Machine-learning estimates, not calculations

We ran ML-r2SCAN+rVV10 on a MnPt(110)/PbSe(110) stack (remark: this method failed a lab check: work of separation) and found that its ideal work of separation is 1.4 J/m^2.
We ran ML-r2SCAN+rVV10 on a Hf(0001)/Ti3AlC2(0001) stack and found that its ideal work of separation is 4.4 J/m^2.
We ran ML-r2SCAN+rVV10 on a NdScO3(001)/Cu3TaSe4(110) stack and found that its ideal work of separation is 1 J/m^2.
When P21/c Pt5Se4(001) on I-42d CuGaSe2(110) is calculated with ML-r2SCAN+rVV10 (remark: this method failed a lab check: work of separation), the ideal work of separation is 0.6 J/m^2.
We ran ML-r2SCAN+rVV10 on a LaMg3(100)/AlGaN2(100) [wurtzite (11-20)] stack (remark: this method failed a lab check: work of separation) and found that its ideal work of separation is 2.6 J/m^2.
When a LaRh(010)/Nb6C5(021) stack is calculated with ML-r2SCAN+rVV10, the ideal work of separation is 2.4 J/m^2.
When a NiSi(111)/Hf2S(0001) stack is calculated with ML-r2SCAN+rVV10, the ideal work of separation is 4.7 J/m^2.
When Co(0001) on GeO2(101) (rutile structure) is calculated with ML-r2SCAN+rVV10 (remark: this method failed a lab check: a work of adhesion's change between two substrates), the ideal work of separation is 2 J/m^2.
When a CuAl2(101)/KBr(100) stack is calculated with ML-r2SCAN+rVV10 (remark: this method failed a lab check: work of separation), the ideal work of separation is 0.3 J/m^2.
When I4/mcm Fe2B(001) on P-62m Yb3Si5(10-11) is calculated with ML-r2SCAN+rVV10, the ideal work of separation is 3.1 J/m^2.
When P21/c NdSe2(100) on P-4m2 AlInP2(112) [zincblende (110)] is calculated with ML-r2SCAN+rVV10, the ideal work of separation is 0.6 J/m^2.
We ran ML-r2SCAN+rVV10 on Pnma SrSnO3(101) on I-4 ZnIn2Se4(100) and found that its ideal work of separation is 0.4 J/m^2.
When a BaSrTi2O6(100) [perovskite (110)]/monoclinic Ga2O3(100) stack is calculated with ML-r2SCAN+rVV10, the ideal work of separation is 0.7 J/m^2.
When a SrHg(100)/Cu3NbSe4(100) stack is calculated with ML-r2SCAN+rVV10 (remark: this method failed a lab check: work of separation), the ideal work of separation is 1.7 J/m^2.
When a RuAl2(101)/Ar(100) stack is calculated with ML-r2SCAN+rVV10, the ideal work of separation is 0.2 J/m^2.
We ran ML-r2SCAN+rVV10 on a TaB2(10-11)/HfB2(10-11) stack and found that its ideal work of separation is 5.6 J/m^2.
We ran ML-r2SCAN+rVV10 on Pm-3m Na3OCl(100) on P63/mmc WSe2(0001) and found that its ideal work of separation is 0.4 J/m^2.
When a GeS(100)/cubic CdSe(110) stack is calculated with ML-r2SCAN+rVV10, the ideal work of separation is 0.3 J/m^2.
We ran ML-r2SCAN+rVV10 on a Cu2CdGeSe4(001)/LaN(100) stack and found that its ideal work of separation is 0.9 J/m^2.
We ran ML-r2SCAN+rVV10 on Sb(0001) on Al-ended Ta2AlC(0001) (211 MAX structure) (remark: this method has passed no lab check, and failed one on pairs that react) and found that its ideal work of separation is 1.1 J/m^2.
We ran ML-r2SCAN+rVV10 on an AlP(111)A/CaMg2Sb2(0001) stack and found that its ideal work of separation is 1.2 J/m^2.
When a V2AlC(0001)/PtAl(110) stack is calculated with ML-r2SCAN+rVV10, the ideal work of separation is 4.1 J/m^2.
When a NdHg(110)/ZrGe2(021) stack is calculated with ML-r2SCAN+rVV10, the ideal work of separation is 2 J/m^2.
When an Ag(110)/CaPtO3(001) stack is calculated with ML-r2SCAN+rVV10 (remark: this method failed a lab check: work of separation), the ideal work of separation is 1.7 J/m^2.
When a Pt2Ge(10-10)/K(110) stack is calculated with ML-r2SCAN+rVV10, the ideal work of separation is 1.4 J/m^2.
We ran ML-r2SCAN+rVV10 on Fm-3m PaN(100) on Fm-3m Cu(110) and found that its ideal work of separation is 2.2 J/m^2.
When a Cr2AlC(10-10)/Li2S(110) stack is calculated with ML-r2SCAN+rVV10 (remark: this method failed a lab check: work of separation), the ideal work of separation is 0.5 J/m^2.
We ran ML-r2SCAN+rVV10 on a Ta3Al2C(100)/triclinic HfZrO4(001) [baddeleyite (001)] stack (remark: this method failed a lab check: work of separation) and found that its ideal work of separation is 2.5 J/m^2.
We ran ML-r2SCAN+rVV10 on a PdHg(101)/CuAl2(211) stack and found that its ideal work of separation is 2.5 J/m^2.
When an In(110)/Sr2Ta2O7(010) stack is calculated with ML-r2SCAN+rVV10 (remark: this method failed a lab check: work of separation), the ideal work of separation is 0.4 J/m^2.
We ran ML-r2SCAN+rVV10 on a Nd(0001)/Li3P(10-10) stack (remark: this method failed a lab check: work of separation) and found that its ideal work of separation is 1 J/m^2.
We ran ML-r2SCAN+rVV10 on P6/mmm MgB2(0001) on P4/mmm NbIr(110) and found that its ideal work of separation is 5.6 J/m^2.